ZnMnTeS (space group R3m)
functional: ML-HSE06 hybrid DFT
estimated VBM–CBM gap: 2.3 eV

Mn₃Tl₄Fe₃Se₁₂ (space group Pmn2₁)
functional: ML-r2SCAN meta-GGA
bulk modulus B_0: 21 GPa

Mg₀.₆₂₅Cd₀.₃₇₅Te/MgTe₀.₈₇₅Se₀.₁₂₅ heterostructure, coherently strained to (110)-oriented CdTe
functional: ML-HSE06+SOC
remark: this method failed a lab check
VBM of Cd₀.₃₇₅Mg₀.₆₂₅Te relative to MgSe₀.₁₂₅Te₀.₈₇₅: 0.3 eV

Ti3SnO8 (space group P1), (111) surface
functional: ML-r2SCAN meta-GGA
E_surf: 1.1 J m-2

TaVS (space group P2₁/c)
functional: ML-r2SCAN+rVV10
modulus of elasticity in shear: 90 GPa

bilayer Ti2AsSe2
functional: ML-r2SCAN+rVV10
remark: this method failed a lab check
work of separation: 0.37 J m-2

Fe(110)–α-silicon nitride-type Si₃N₄(0001) interface
functional: ML-r2SCAN+rVV10
remark: this method failed a lab check
work of separation: 2.9 J m-2

KNaNp₂S₂I₈ (space group P3m1)
functional: ML-r2SCAN meta-GGA
estimated VBM–CBM gap: 0.6 eV